None of the values below was calculated or measured; each is a machine-learned estimate of what the named method would yield. Some random noise has been added.

Note on an overlayer of Pd(001) on TaN-ended TaN(10-11) (tungsten carbide structure) with 1/4 ML of O at the buried interface (remark: not checked against measurements): relaxed interfacial work of separation with estimated r2SCAN is 1.4 J/m2.
The estimated r2SCAN data give the minimum segregation energy (interface minus semiconductor interior, at the most favourable site) for P substituting for Ge at the buried interface of MoSi2-covered Ge(001) (remark: an idealized interface) as -1.4 eV.
Note that the estimated r2SCAN+rVV10 relaxed adhesion energy (work per area to split the interface, minimized over which surface keeps the impurity) for the Ir(111)/scheelite-type CaWO4(001) interface with B at an areal density of 11.0 nm^-2 (remark: this method failed a lab check: a work of adhesion's change between two substrates) is 1.43 J/m2.
As for the Ta_i defect at the Ge(001) face beneath a layer of ZrNi3 (remark: an idealized interface), the segregation energy per dopant atom with estimated r2SCAN comes out at -2.7 eV.
With estimated r2SCAN, the minimum segregation energy (interface minus semiconductor interior, at the most favourable site) for the amorphous Y2O3/Si(001) heterointerface hosting a single Cu interstitial (remark: an idealized interface; a learned potential made the glass) is -0.06 eV.
The estimated r2SCAN number for the relaxed work of separation of Sn(100) in contact with polar orthorhombic hafnia-type ZrO2(210) across an interface containing 8.6 Cl atoms per square nanometre (remark: not checked against measurements) is about 0.5 J/m².
For the work of separation (relaxed separated slabs minus the joined interface, per unit area, with the impurity on its preferred side) of the TiAl(101)-on-Hf-ended orthorhombic perovskite-type SrHfO3(010) interface carrying B at a coverage of 0.18 ML (remark: not checked against measurements), estimated r2SCAN yields 1.32 J/m².
Our estimated HSE06 estimate of the pair binding energy (neutral charge states, negative if unbound) for InGaZnO4 with the In monovacancy sitting right next to the Sr_In substitutional defect is about -0.48 eV.
Evaluating the relaxed separation work for Co(0001) on sinoite-type Si2N2O(110) with Cl at 0.20 monolayer coverage where the two meet (remark: this method failed its lab check) with estimated r2SCAN+rVV10 gives 0.7 J/m².
Note that the estimated r2SCAN work of separation (relaxed, with the impurity staying on whichever surface gives the lower energy) for the Mo(110)/Ti-ended tetragonal perovskite-type PbTiO3(100) junction incorporating Al at an areal density of 10.7 nm^-2 (remark: not checked against measurements) is 1.4 J/m².
Method: estimated r2SCAN+rVV10; property: relaxed work of separation; structure: Cr(110)/A-type sesquioxide-type La2O3(0001) with Cl at 0.22 monolayer coverage between film and substrate (remark: this method failed a lab check: a work of adhesion's change between two substrates); value: 0.9 J/m2.
The estimated r2SCAN value of the interface segregation energy (referenced to the dopant inside the semiconductor, negative if the best interface site attracts it) for Be occupying one Ge site located at the Ge(110)/Lu3Si5 boundary (remark: an idealized interface) is -1.0 eV.
Evaluating the pair dissociation energy (energy needed to split the neutral pair into isolated neutral defects) for Sr on a host lattice site paired with one Hf atom in an interstitial position at nearest-neighbour distance in germanium with estimated HSE06 gives 2.3 eV.
